Machine-learning estimates, not calculations

surrogate r2SCAN+rVV10 run on Im-3m Ta(110) deposited on I4_1/amd MoB(001) finished: work of separation (WoS) = 5.49 J/m^2
surrogate r2SCAN+rVV10 run on Pm-3m Cu3Au(100) deposited on Pnma SrNbO3(101) finished: work of separation (WoS) = 1.78 J/m^2
surrogate r2SCAN+rVV10 run on R-3c CaCO3(10-11) on R-3 CaSnF6(01-12) finished: work of separation (WoS) = 0.75 J/m^2
surrogate r2SCAN+rVV10 run on P6_3/mmc Lu(10-10) deposited on I4/mcm Fe2B(001) finished: work of separation (WoS) = 4.06 J/m^2
surrogate r2SCAN+rVV10 run on Fm-3m VN(100) on I4/mmm Gd2BiO2(101) finished: work of separation (WoS) = 1.28 J/m^2
surrogate r2SCAN+rVV10 run on P-6m2 WC(11-20) on I41/amd YPO4(110) (remark: this method failed a lab check: work of separation) finished: work of separation (WoS) = 1.93 J/m^2
surrogate r2SCAN+rVV10 run on Pm-3m PrHg(110) deposited on R-3c PrAlO3(11-20) (remark: this method failed a lab check: work of separation) finished: work of separation (WoS) = 1.83 J/m^2
surrogate r2SCAN+rVV10 run on P-42_1c Pd4S(001) deposited on P4_132 Ta3Al2C(100) finished: work of separation (WoS) = 5.26 J/m^2
surrogate r2SCAN+rVV10 run on Fm-3m ScSe(100) deposited on Pm-3m VTc(100) finished: work of separation (WoS) = 2.47 J/m^2
surrogate r2SCAN+rVV10 run on P-3m1 Ag2F(10-10) deposited on Fm-3m Al(110) finished: work of separation (WoS) = 2.38 J/m^2
surrogate r2SCAN+rVV10 run on P-6m2 NbN(10-12) deposited on Fm-3m SnTe(110) (remark: this method failed a lab check: work of separation) finished: work of separation (WoS) = 2.16 J/m^2
surrogate r2SCAN+rVV10 run on Cmcm Y3Ge4(001) deposited on P2_1/c Pt5Se4(001) finished: work of separation (WoS) = 1.85 J/m^2
surrogate r2SCAN+rVV10 run on Pnma FeB(001) deposited on Pm-3m ZrIr3(100) finished: work of separation (WoS) = 5.35 J/m^2
surrogate r2SCAN+rVV10 run on I4/m Ti5Te4(100) on P63/mmc Sr(10-10) finished: work of separation (WoS) = 0.94 J/m^2
surrogate r2SCAN+rVV10 run on F-43m YNiSb(110) deposited on P2_1/m ZrSe3(001) finished: work of separation (WoS) = 1.16 J/m^2
surrogate r2SCAN+rVV10 run on I4/mmm TiAl3(101) deposited on Pnma NaMgF3(001) (remark: this method failed a lab check: work of separation) finished: work of separation (WoS) = 0.69 J/m^2
surrogate r2SCAN+rVV10 run on Fm-3m TbAs(100) on Cmcm YGe3(001) finished: work of separation (WoS) = 1.14 J/m^2
surrogate r2SCAN+rVV10 run on R-3m Bi3Se4(0001) on Fm-3m KCl(100) (remark: this method failed a lab check: work of separation) finished: work of separation (WoS) = 0.17 J/m^2
surrogate r2SCAN+rVV10 run on Fm-3m Pt(111) deposited on P6_3/mcm Sc5Ge3(10-10) finished: work of separation (WoS) = 4.93 J/m^2
surrogate r2SCAN+rVV10 run on Pm-3m Ni3Ge(110) on Pnna GeAsSe(001) (remark: this method failed a lab check: work of separation) finished: work of separation (WoS) = 2.06 J/m^2
surrogate r2SCAN+rVV10 run on Ta(110) bonded to BaWO4(101) (scheelite structure) (remark: this method failed a lab check: a work of adhesion's change between two substrates) finished: interfacial cleavage energy = 0.87 J/m^2
surrogate r2SCAN+rVV10 run on Fm-3m ErAs(100) on P4/nmm BaZrN2(001) (remark: this method failed a lab check: work of separation) finished: work of separation (WoS) = 1.2 J/m^2
surrogate r2SCAN+rVV10 run on I4/mmm In(101) deposited on I-42d SiO2(100) (remark: this method failed a lab check: work of separation) finished: work of separation (WoS) = 1.43 J/m^2
surrogate r2SCAN+rVV10 run on Fm-3m Cu(110) deposited on R3m BaTiO3(11-20) (remark: this method failed a lab check: work of separation) finished: work of separation (WoS) = 1.03 J/m^2